# Surrogate-model predictions for real and hypothetical materials (not first-principles results)

With ML-HSE06+SOC, we obtain for the InGaAs (In fraction 0.1875)/In0.0625Al0.9375As0.1875P0.8125 heterojunction grown on InP(001) (remark: this method failed a lab check) a conduction band discontinuity ΔEc (positive if higher in In0.0625Al0.9375As0.1875P0.8125) of 0.27 eV.

With ML-HSE06+SOC, we obtain for the In0.6875Al0.3125As0.1875P0.8125/HgCdS (Hg fraction 0.3125) heterojunction grown on AlSb(001) (remark: this method failed a lab check) a conduction band discontinuity ΔEc (positive if higher in Hg0.3125Cd0.6875S) of -0.62 eV.

With ML-HSE06+SOC, we obtain for GaAs0.4375P0.5625/In0.125Ga0.875P on Ge0.9375Sn0.0625(001) (remark: this method failed a lab check) a conduction band discontinuity ΔEc (positive if higher in In0.125Ga0.875P) of -0.09 eV.

With ML-HSE06+SOC, we obtain for the ZnSeTe (Te fraction 0.375)/HgMgSe (Hg fraction 0.4375) heterojunction grown on GaAs(001) (remark: this method failed a lab check) a conduction band discontinuity ΔEc (positive if higher in Hg0.4375Mg0.5625Se) of -0.97 eV.